ML-r2SCAN gives ZrMn3GaSiC2 (space group R3m) an avg. Im ε_inter for λ from 800 to 2500 nm of 35.0.
ML-r2SCAN gives CoFeZn2 (space group Cmmm) an avg. Im ε_inter for λ from 800 to 2500 nm of 31.3.